Sr2AlIn4Ga3 (P-4m2) | ML-r2SCAN | ρλ along the worst axis: 96 ×10⁻¹⁶ Ω m²
lanthanum zirconium platinum boride (LaZrPt₈B₂) (P6/mmm) | ML-r2SCAN | ρλ along the worst axis: 29 ×10⁻¹⁶ Ω m²
Ba₂CoIrGa₆ intermetallic (C2/m) | ML-r2SCAN | ρλ along the worst axis: 83 ×10⁻¹⁶ Ω m²
Ba₄MgAl₅ intermetallic (P4/mmm) | ML-r2SCAN | ρλ along the worst axis: 90 ×10⁻¹⁶ Ω m²
La₃AuZn intermetallic (P2₁/c) | ML-r2SCAN | ρλ along the worst axis: 38 ×10⁻¹⁶ Ω m²
titanium magnesium nickel germanide (TiMgNi₂Ge₂) (Cmme) | ML-r2SCAN | ρλ along the worst axis: 22 ×10⁻¹⁶ Ω m²
Zr2Ga3Ru4PtW5 (I-4) | ML-r2SCAN | ρλ along the worst axis: 53 ×10⁻¹⁶ Ω m²
CaPd9Sn2 (P4/mmm) | ML-r2SCAN | ρλ along the worst axis: 25 ×10⁻¹⁶ Ω m²
ZnW intermetallic (P4/nmm) | ML-r2SCAN | ρλ along the worst axis: 30 ×10⁻¹⁶ Ω m²
Sr₂₉Sn₃Ir₆Au₆ intermetallic (Pmm2) | ML-r2SCAN | ρλ along the worst axis: 99 ×10⁻¹⁶ Ω m²
Au₂Pt₄Cu₈LaSr (R-3m) | ML-r2SCAN | ρλ along the worst axis: 27 ×10⁻¹⁶ Ω m²
nickel palladium selenide (Ni₃Pd₃Se₈) (R-3m) | ML-r2SCAN | ρλ along the worst axis: 22 ×10⁻¹⁶ Ω m²
Nb₃Cr₈Ru intermetallic (Immm) | ML-r2SCAN | ρλ along the worst axis: 21 ×10⁻¹⁶ Ω m²
Hf₃Fe₂In₄ intermetallic (C2/m) | ML-r2SCAN | ρλ along the worst axis: 46 ×10⁻¹⁶ Ω m²
Ru₁₃Ni₃ intermetallic (Amm2) | ML-r2SCAN | ρλ along the worst axis: 13 ×10⁻¹⁶ Ω m²
Ca₂AuGa₅ intermetallic (Cmcm) | ML-r2SCAN | ρλ along the worst axis: 36 ×10⁻¹⁶ Ω m²